{"formula": "Na2NiW2O8 (sodium nickel tungsten oxide)", "sg": "P-1", "xc": "ML-r2SCAN+U shifted to the HSE06 gap", "long-wavelength birefringence": 0.106}